Machine-learning estimates for materials that may not exist

At the ML-r²SCAN level, Au2 In1 Sc3 (No. 123) shows a lowest principal unscreened plasma frequency of 3.93 eV. At the ML-r²SCAN level, USn2W2Mo4 (C2/m) shows a product of resistivity and electron mean free path along the most favourable axis of 15.8 ×10⁻¹⁶ Ω m². According to ML-r²SCAN+U shifted to the HSE06 gap, BiInO3 (Pnma) has a linear absorption coefficient (direct transitions, 589 nm) of 0.0 per μm. According to ML-r²SCAN+rVV10, S2 Si1 Sr2 Te2 (No. 11) has a predicted direct band gap deformation potential ∂E$_{g}$,dir/∂ln V of 2.98 eV.